Estimated by a model fitted to DFT

Compound & Space group & Case & Functional & Binding energy for neutral pair from neutral constituents (positive means attraction) [eV] \\
\hline
C & Fd-3m & Mg on C's site next to interstitial Ni & ML-DFT-HSE06 & 4.33 \\